Estimated by a model fitted to DFT

Calculations on the trigonal AgScSe2 (0001)/orthorhombic SrZnO2 (100) interface with estimated r²SCAN+rVV10 yield a work of separation of 1 J m-2.